Output of a DFT surrogate for materials that may not exist:

ML-DFT-r2SCAN gives melt-quenched amorphous (GeO2)0.493(In2O3)0.246(La2O3)0.162(SnO2)0.099 (remark: a learned potential made the glass) an ε(0) of 15.1.
ML-DFT-r2SCAN gives the interface between Os3Ru and ZrO2 (remark: a learned potential made the glass; this method failed a lab check) a gate electrode EWF of 4.49 eV.
ML-r²SCANh gives Hf2N2S (space group P-3m1) an electronic contribution to the dielectric constant of 7.54.
an ML model of a learned potential gives amorphous Sb69Al31 oxynitride with 37% N a specific mass of 4.78 g/cm^3.
ML-DFT-r2SCAN predicts that Nb4AsP3O20 (space group Cc) has an electronic contribution to the dielectric constant of 3.81.
ML-r²SCAN and r²SCAN+rVV10 predicts that C20H17ClN2O4 (space group P1) has a static relative permittivity of 4.00.
an ML model of the study of a defect (r²SCAN+rVV10, against HSE06's band edges) predicts that a S interstitial (S_i) in BiSbTe3 (space group R3m) (remark: further charges may be stable) has a formation energy of the defect with the Fermi level at mid-gap, under growth conditions that favour it of 1.47 eV.
ML-DFT-r2SCAN gives a Zr3Si2 contact to AlGaN2 (0001) an interfacial energy per unit area (γ_int) of 0.16 J/m2.
ML-DFT-r2SCAN predicts that CaScMgNbO6 (space group Pc) has a G of 91 GPa.
ML-r²SCAN+rVV10 gives amorphous In62P26Sn12 oxide (remark: a learned potential made the glass) a modulus of elasticity of 90 GPa.
ML-r²SCAN with HSE06's shift predicts that melt-quenched amorphous (SiO2)0.913(P2O5)0.033(Al2O3)0.033(Y2O3)0.022 (remark: a learned potential made the glass; this method failed a lab check) has a predicted Tauc-plot optical bandgap of 7.11 eV.
ML-r²SCAN+rVV10 with HSE06 band edges predicts that the F-43m CdSe (111)A/I4_1/amd TiO2 (112) heterojunction, lattice match 3 has a valence band step from TiO2 to CdSe of 2.75 eV.